Crystal; Theory; Remark; Work of separation with slabs frozen at the interface geometry [J m⁻²]
Pt3Os on amorphous ZrO2; ML-r2SCAN; a learned potential made the glass; 1.6